VTcSi4 [P6422, no. 181], vanadium-site vacancy, in the growth that favours it most | ML-r2SCAN with HSE06 band edges (remark: further charges may be stable) | formation energy with Fermi level in mid gap: 1.7 eV
Bi3ISn2Se8 [C2/m, no. 12], Sn-site vacancy, in the growth that favours it most | ML-r2SCAN+rVV10 with HSE06 band edges (remark: further charges may be stable) | formation energy with Fermi level in mid gap: 1.5 eV
Li6AlZnSn2Bi2 [P21, no. 4], Li-site Mn, in the growth that favours it most | ML-r2SCAN+rVV10 with HSE06 band edges (remark: further charges may be stable) | formation energy with Fermi level in mid gap: 0.7 eV
LaMg2NbN4 [Pmn21, no. 31], Nb-site Ni, in the growth that favours it most | ML-r2SCAN with HSE06 band edges (remark: further charges may be stable) | formation energy with Fermi level in mid gap: 3.7 eV
Na4MgGe2Se6 [C2], Na vacancy, in the growth that favours it most | ML-r2SCAN+rVV10 with HSE06 band edges (remark: further charges may be stable) | formation energy with Fermi level in mid gap: 0.3 eV
ZnPbO3 [R3c, no. 161], Be interstitial | an ML model of the study of a defect (r2SCAN, against HSE06's band edges) (remark: further charges may be stable) | defect's formation energy in mid-gap, under the growth that favours it: -0.5 eV
ordered ZnTe0.5S0.5 [P-4m2, no. 115], Zn-site vacancy, in the growth that favours it most | ML-r2SCAN+rVV10 with HSE06 band edges (remark: further charges may be stable) | formation energy with Fermi level in mid gap: 0.8 eV
GeI2 [P63/m], interstitial H | an ML model of the study of a defect (r2SCAN+rVV10, against HSE06's band edges) (remark: further charges may be stable) | defect's formation energy in mid-gap, under the growth that favours it: 1.5 eV
RbSiAsTe [P63mc, no. 186], As-site O, in the growth that favours it most | ML-r2SCAN with HSE06 band edges (remark: further charges may be stable) | formation energy with Fermi level in mid gap: 1.9 eV
Zr5O4N4 [F-43m, no. 216], H interstitial, in the growth that favours it most | ML-r2SCAN with HSE06 band edges (remark: further charges may be stable) | formation energy with Fermi level in mid gap: 0.7 eV
double perovskite strontium magnesium tungstate [I4/m, no. 87], Sr on the Mg site, in the growth that favours it most | ML-r2SCAN with HSE06 band edges (remark: further charges may be stable) | formation energy with Fermi level in mid gap: 2.4 eV
La3In5S12 [C2/m, no. 12], La on the In site, in the growth that favours it most | ML-r2SCAN with HSE06 band edges (remark: further charges may be stable) | formation energy with Fermi level in mid gap: 0.7 eV
barium titanate (BaTiO3) [P4mm, no. 99], Ti-site Ta | an ML model of the study of a defect (r2SCAN, against HSE06's band edges, with one trapped carrier's self-interaction removed) (remark: further charges may be stable) | defect's formation energy in mid-gap, under the growth that favours it: -1.5 eV
aluminum nitride (AlN) [P63mc, no. 186], Al-site Pt, in the growth that favours it most | ML-r2SCAN with HSE06 band edges (remark: further charges may be stable) | formation energy with Fermi level in mid gap: 6.6 eV
In4GeS4 [Pa-3, no. 205], Fe interstitial | an ML model of the study of a defect (r2SCAN, against HSE06's band edges) (remark: further charges may be stable) | defect's formation energy in mid-gap, under the growth that favours it: 0.9 eV
LiBSe2 [P21/c], interstitial H | an ML model of the study of a defect (r2SCAN, against HSE06's band edges) (remark: further charges may be stable) | defect's formation energy in mid-gap, under the growth that favours it: 1.4 eV
CsErMgTe3 [Cmcm, no. 63], Mg on the Er site, in the growth that favours it most | ML-r2SCAN+rVV10 with HSE06 band edges (remark: further charges may be stable) | formation energy with Fermi level in mid gap: 0.0 eV
Fr2PdCl5 [P4/mmm, no. 123], Cl-site O, in the growth that favours it most | ML-r2SCAN+rVV10 with HSE06 band edges (remark: further charges may be stable) | formation energy with Fermi level in mid gap: 1.7 eV
BaAuScSe3 [P21, no. 4], Ba on the Se site, in the growth that favours it most | ML-r2SCAN+rVV10 with HSE06 band edges (remark: further charges may be stable) | formation energy with Fermi level in mid gap: 4.4 eV
ordered Sn0.5Si0.5As0.25P0.75 [C2, no. 5], As-site vacancy, in the growth that favours it most | ML-r2SCAN with HSE06 band edges (remark: further charges may be stable) | formation energy with Fermi level in mid gap: 1.9 eV
B3 beryllium telluride, Te-site vacancy, in the growth that favours it most | ML-r2SCAN with HSE06 band edges (remark: further charges may be stable) | formation energy with Fermi level in mid gap: 3.9 eV
BABF (BaAl(BO3)F2) [P-62c, no. 190], Ba-site La, in the growth that favours it most | ML-r2SCAN with HSE06 band edges (remark: further charges may be stable) | formation energy with Fermi level in mid gap: -0.2 eV
calcium magnesium nitride (CaMg2N2) [P-3m1, no. 164], N-site Te, in the growth that favours it most | ML-r2SCAN with HSE06 band edges (remark: further charges may be stable) | formation energy with Fermi level in mid gap: 3.3 eV
ordered In0.5Al1.5O3 [P-1, no. 2], Al on the In site | an ML model of the study of a defect (r2SCAN, against HSE06's band edges, with one trapped carrier's self-interaction removed) (remark: further charges may be stable) | defect's formation energy in mid-gap, under the growth that favours it: 0.1 eV
CeRu4P12 [Im-3, no. 204], H interstitial, in the growth that favours it most | ML-r2SCAN with HSE06 band edges (remark: further charges may be stable) | formation energy with Fermi level in mid gap: 1.4 eV
hafnium oxide (HfO2) [Pnma, no. 62], Li interstitial, in the growth that favours it most | ML-r2SCAN with HSE06 band edges (remark: further charges may be stable) | formation energy with Fermi level in mid gap: 1.6 eV
phosphorus pentaselenide (P2Se5) [C2/m, no. 12], P-site O | an ML model of the study of a defect (r2SCAN+rVV10, against HSE06's band edges) (remark: further charges may be stable) | defect's formation energy in mid-gap, under the growth that favours it: 1.7 eV
Cd2SrO3 [Immm, no. 71], Cd self-interstitial, in the growth that favours it most | ML-r2SCAN with HSE06 band edges (remark: further charges may be stable) | formation energy with Fermi level in mid gap: 1.9 eV
BaZn(SiO3)F2 [P63/m], O on F's site, in the growth that favours it most | ML-r2SCAN with HSE06 band edges (remark: further charges may be stable) | formation energy with Fermi level in mid gap: 0.6 eV
AgScP2S6 [P-31c, no. 163], Cu interstitial, in the growth that favours it most | ML-r2SCAN+rVV10 with HSE06 band edges (remark: further charges may be stable) | formation energy with Fermi level in mid gap: 1.0 eV
yttrium sulfide (Y2S3) [Fddd, no. 70], S-site I, in the growth that favours it most | ML-r2SCAN+rVV10 with HSE06 band edges (remark: further charges may be stable) | formation energy with Fermi level in mid gap: -0.2 eV
BiAl2Se4 [P4/nnc], F on Se's site, in the growth that favours it most | ML-r2SCAN+rVV10 with HSE06 band edges (remark: further charges may be stable) | formation energy with Fermi level in mid gap: 1.4 eV